Estimated by a model fitted to DFT

crystal & functional & remark & work of separation [J/m²] \\
\hline
Ni$_{2}$Si(001) [Pnma]/Fe$_{2}$O$_{3}$(10$\bar{1}$1) [R$\bar{3}$c] interface & ML-predicted r²SCAN+rVV10 & this method failed a lab check: work of separation & 2.28 \\
Ni$_{3}$Se$_{2}$(10$\bar{1}$1) [R32]/Gd$_{3}$BiO$_{3}$(100) [C2/m] interface & ML-predicted r²SCAN+rVV10 & this method failed a lab check: work of separation & 1.05 \\
R-3m LiPb(11-20) on P63mc CdSe(11-20) & ML-predicted r²SCAN+rVV10 & this method failed a lab check: work of separation & 0.56 \\
Hf$_{2}$S(0001) [P6$_{3}$/mmc]/CrN(100) [Fm$\bar{3}$m] interface & ML-predicted r²SCAN+rVV10 & this method failed a lab check: work of separation & 3.23 \\
P4/mmm CuAu(110) on P6/mmm YSi2(11-20) & ML-predicted r²SCAN+rVV10 & - & 2.23 \\
C2/m CuAl(11-2) on P6222 CrSi2(10-10) & ML-predicted r²SCAN+rVV10 & this method failed a lab check: work of separation & 3.39 \\
C2/c Pd5B2(100) on F-43m BeTe(110) & ML-predicted r²SCAN+rVV10 & this method failed a lab check: work of separation & 1.28 \\
R-3m RbYS2(11-20) on P63mc CdS(10-10) & ML-predicted r²SCAN+rVV10 & - & 0.68 \\
film of Sb(0001) on Ti$_{2}$N(111) & ML-predicted r²SCAN+rVV10 & this method has passed no lab check, and failed one on pairs that react & 1.47 \\
CsPbBr$_{3}$(100) [Pm$\bar{3}$m]/GaSb(100) [F$\bar{4}$3m] interface & ML-predicted r²SCAN+rVV10 & - & 0.64 \\
film of Mo(110) on Li$_{2}$O(110) & ML-predicted r²SCAN+rVV10 & this method failed a lab check: a work of adhesion's change between two substrates & 1.57 \\
MoB$_{2}$(10$\bar{1}$1) [R$\bar{3}$m]/AgLaOS(001) [P4/nmm] interface & ML-predicted r²SCAN+rVV10 & this method failed a lab check: work of separation & 2.17 \\
W$_{5}$Si$_{3}$(110) [I4/mcm]/PbSe(110) [Fm$\bar{3}$m] interface & ML-predicted r²SCAN+rVV10 & this method failed a lab check: work of separation & 1.84 \\
CoGe$_{2}$(110) [Cmce]/Nb$_{3}$B$_{4}$(001) [Immm] interface & ML-predicted r²SCAN+rVV10 & - & 4.27 \\
Al(111) on MoO3(100) (molybdite structure) & ML-predicted r²SCAN+rVV10 & this method failed a lab check: a work of adhesion's change between two substrates & 2.31 \\
Pm-3m ScRh3(111) on P63mc MoN(11-20) & ML-predicted r²SCAN+rVV10 & - & 4.38 \\
Ni$_{2}$In$_{3}$(0001) [P$\bar{3}$m1]/Nb$_{3}$Au(111) [Pm$\bar{3}$n] interface & ML-predicted r²SCAN+rVV10 & - & 3.37 \\
CuAu(110) [P4/mmm]/TaN(10$\bar{1}$1) [P$\bar{6}$m2] interface & ML-predicted r²SCAN+rVV10 & - & 3.76 \\
Im-3m Cr(110) on R-3m LaSb5O12(10-14) & ML-predicted r²SCAN+rVV10 & this method failed a lab check: work of separation & 3.58 \\
F-43m AlP(111)B on F-43m AlAs(111)A & ML-predicted r²SCAN+rVV10 & - & 2.83 \\
Y$_{2}$BiO$_{2}$(001) [I4/mmm]/Ba$_{2}$In$_{2}$O$_{5}$(100) [Ima2] interface & ML-predicted r²SCAN+rVV10 & this method failed a lab check: work of separation & 3.33 \\
Pd(110) [Fm$\bar{3}$m]/Nb$_{5}$Te$_{4}$(110) [I4/m] interface & ML-predicted r²SCAN+rVV10 & - & 2.31 \\
film of Au(111) on CaO(110) & ML-predicted r²SCAN+rVV10 & this method failed a lab check: a work of adhesion's change between two substrates & 1.12 \\
ZrNi$_{3}$(0001) [P6$_{3}$/mmc]/Mo(100) [Im$\bar{3}$m] interface & ML-predicted r²SCAN+rVV10 & - & 4.15 \\
P4/mbm Hf3Ge2(111) on Pm-3m BaMoO3(100) & ML-predicted r²SCAN+rVV10 & - & 2.85 \\
Nb$_{2}$C(100) [Pnma]/SrMg$_{2}$As$_{2}$(0001) [P$\bar{3}$m1] interface & ML-predicted r²SCAN+rVV10 & this method failed a lab check: work of separation & 2.19 \\
ScTe(10$\bar{1}$3) [P6$_{3}$/mmc]/ThNi$_{2}$(0001) [P6/mmm] interface & ML-predicted r²SCAN+rVV10 & - & 2.9 \\
R-3c Ga2O3(10-11) on Pnma YAlO3(110) & ML-predicted r²SCAN+rVV10 & - & 2.61 \\
Im-3m Fe(111) on Fm-3m Pd(100) & ML-predicted r²SCAN+rVV10 & - & 3.95 \\
V$_{3}$Sb(100) [Pm$\bar{3}$n]/MgWO$_{4}$(110) [P2/c] interface & ML-predicted r²SCAN+rVV10 & this method failed a lab check: work of separation & 1.91 \\
film of Ba(110) on Ti-terminated Ti$_{2}$SC(0001) & ML-predicted r²SCAN+rVV10 & this method has passed no lab check, and failed one on pairs that react & 1.68 \\
Pt(111) [Fm$\bar{3}$m]/TaTe$_{4}$(100) [P4/mcc] interface & ML-predicted r²SCAN+rVV10 & - & 1.62 \\